Neural-network predictions for possibly hypothetical materials (not first-principles results).

- Mg<sub>2</sub>NiGa [P6<sub>3</sub>/mmc]: ML-r2SCAN estimated band gap 0.00 eV